Predictions of a model fitted to DFT for known or invented materials

When W–N glass (58 at.% W and 42 at.% N) is calculated with ML-r2SCAN meta-GGA (remark: a learned potential made the glass), the formation energy is -0.01 eV/atom. When MgNb3Tl4SbSe9S3 [No. 9] is calculated with ML-r2SCAN+rVV10, the predicted band gap is 1.15 eV. We ran ML-r2SCAN meta-GGA on MnW4O12 [No. 59] and found that its formation energy is -2.21 eV/atom. We ran ML-r2SCAN meta-GGA on ScMnPd2 [No. 225] and found that its formation energy is -0.71 eV/atom.